Rough figures, taken from calculations and perturbed at random

We ran approximate HSE06 on a complex of As replacing a Si atom and a C atom at an interstitial site in 4H-SiC (P63mc) and found that its binding energy with the Fermi level at the conduction band's bottom is 1.73 eV.
When the -1 state of As in interstitial configuration in GaP (F-43m) (zinc-blende) is calculated with approximate r2SCAN, the long-range migration barrier (in all three dimensions) is 0.88 eV.
We ran approximate HSE06 on the As_Si-Zr_Si complex in quartz (SiO2) (P3221) and found that its binding energy (positive if they attract) (Fermi level at the valence band's top) is 0.15 eV.
We ran approximate HSE06 on interstitial Co atoms in the +2 charge state in ZrO2 (P21/c) (monoclinic, unpaired electrons: 1) (remark: If the spin changes on the way, to 3 unpaired electrons, the barrier in r2SCAN could be as low as 2.90 eV; If the spin changes on the way, to 3 unpaired electrons, the barrier in HSE06 could be as low as 2.59 eV) and found that its migration barrier (along [1 0 1]) is 3.43 eV.
When the nearest-neighbour pair of one Sn atom in place of a host C atom and P at a site normally held by C in C (Fd-3m) is calculated with approximate HSE06, the binding energy of the neutral pair is -2.07 eV.
We ran approximate HSE06 on Ba occupying one Hf site directly beside C on the O sublattice in monoclinic HfO2 (remark: Ba_Hf–C_O(-2) has rearranged away from the named sites; the host may rearrange around Ba_Hf–C_O(-2)) and found that its +2/-2 level relative to the VBM is 3.04 eV.
We ran approximate HSE06 on substitutional F on the O sublattice diffusing with a O vacancy with charge +1 in GeO2 (α-quartz) and found that its migration enthalpy (in all three dimensions) is 3.97 eV.
When B migration by the interstitial mechanism in Ag (Fm-3m) (fcc) is calculated with approximate r2SCAN, the migration energy (in all three dimensions) is 0.7 eV.
When O on the N sublattice paired with the Si monovacancy at nearest-neighbour distance in β-Si3N4 (P63/m) is calculated with approximate HSE06 (remark: the host may rearrange around O_N–v_Si(+1); the host may rearrange around O_N–v_Si(0); O_N–v_Si can rearrange into a lower defect), the +1/0 charge-state transition energy above the VBM is 0.41 eV.
When the nearest-neighbour configuration of an empty Zn lattice site and Cl at a site normally held by S in zinc-blende ZnS is calculated with approximate HSE06, the charge-conserving binding energy for Cl_S(+1) + v_Zn(-2) → Cl_S–v_Zn(-1) is 1.81 eV.
We ran approximate r2SCAN on Br atom at an interstitial site with charge +1 in zinc-blende CdTe and found that its migration enthalpy (in all three dimensions) is 0.58 eV.
When the nearest-neighbour configuration of the N-on-O substitution and the N-on-O substitution in hafnon (HfSiO4) is calculated with approximate HSE06, the transition level above valence band (0/-2) is 3.4 eV.